ML-HSE06 predicts that Bi7MoAl8O28 [P1] has an estimated band gap of 1.20 eV.
ML-HSE06 gives KMnPO₄ [P1̄] an estimated band gap of 4.86 eV.
ML-GW (G0W0 from r²SCAN) predicts that Ga₂SeS₂ [P3̄m1] has an estimated band gap of 2.24 eV.
ML-HSE06 predicts that NaBi5Sb4O18 [Cm] has an estimated band gap of 3.87 eV.
ML-HSE06 predicts that Fr2Au2P2Se6 [I4/mmm] has an estimated band gap of 2.01 eV.
ML-HSE06 predicts that RaV2O6 [Pbam] has an estimated band gap of 3.62 eV.
ML-HSE06+D3 gives Ag₂BaSb₂ [R3̄m] an estimated band gap of 0.00 eV.
ML-HSE06 gives AgNH₆ [R3̄] an estimated band gap of 3.21 eV.
ML-QSGW predicts that CaZn(GeN₂)₂ [R3̄m] has an estimated band gap of 3.43 eV.
ML-HSE06 gives Ba₁₆RhZr₃F₁₂O₄₈ [R3m] an estimated band gap of 1.76 eV.
ML-HSE06 gives Ga₂TeS₄ [I4/m] an estimated band gap of 2.59 eV.
ML-HSE06 gives Rb₂ScPuS₄ [P2/m] an estimated band gap of 2.15 eV.
ML-HSE06 gives Ta₄VNiP₂ [Fmmm] an estimated band gap of 0.00 eV.
ML-DD-r²SCANH with spin-orbit coupling gives Ba₂Tb₃GaCu₄S₈ [Pm] (remark: 4f levels left out) an estimated band gap of 1.80 eV.
ML-HSE06 predicts that NaAmW2O8 [I-4] has an estimated band gap of 3.44 eV.
an ML model of an optimally tuned hybrid with spin-orbit coupling gives Fr₂GaAlSe₄ [C2] an estimated band gap of 4.31 eV.